These calculated values have been blurred a little, so none is exact

crystal  symmetry  system  method  remark  result
diamond cubic Si  Fd-3m  As on Si's site next to interstitial Cl  approximate HSE06  -  binding energy (positive if they attract) (As_Si(+1) + Cl_i(0) + e⁻ → As_Si–Cl_i(0)) 1.27 eV
hafnon, HfSiO4  -  nearest-neighbor pair of a Si vacancy and Ti on the Hf site  approximate HSE06  Ti_Hf–v_Si(-4) may not be converged; Ti_Hf–v_Si can rearrange into a lower defect; v_Si(-4) may not be converged; v_Si can rearrange into a lower defect  binding energy for E_F pinned at mid-gap 0.88 eV
Hf0.5Zr0.5O2 in hafnia's polar orthorhombic form, with Hf and Zr in alternate (001) planes  -  La_Zr-Ta_Hf complex  approximate HSE06  some electrons of La_Zr–Ta_Hf(-4) may be the host's own  energy of the -1/-4 transition below the conduction band bottom 0.35 eV
YOF  R-3m  interstitially diffusing Na [+1], rhombohedral  approximate r2SCAN  -  migration barrier (within the (0 0 1) plane) 3.25 eV
monoclinic HfO2  P21/c  complex of barium substituting for hafnium and a tantalum atom occupying a hafnium site  approximate HSE06  -  thermodynamic charge transition level (-1/-2) from the valence band 4.95 eV
wurtzite ZnO  P63mc  complex of substitutional S on the O sublattice and a vacancy on the Zn site  approximate HSE06  S_O–v_Zn can rearrange into a lower defect  binding energy (attraction positive) for S_O(0) + v_Zn(+1) → S_O–v_Zn(+1) 3.16 eV
beta-Ga2O3  C2/m  Zn on the Ga site beside Ca substituting for Ga  approximate HSE06  -  defect-pair binding energy for Ca_Ga(-1) + Zn_Ga(-1) → Ca_Ga–Zn_Ga(-2) -0.73 eV
TiO2  P42/mnm  N interstitial in the +3 charge state, rutile  approximate HSE06  -  rate-limiting migration barrier (in all three dimensions) 1.27 eV